Estimated by a model fitted to DFT

When a single Cu interstitial in the first coordination shell of the F_i defect in monoclinic HfO2 is calculated with ML-HSE06 (remark: shallow levels aren't counted), the transition level above valence band (0/-2) is 5.06 eV.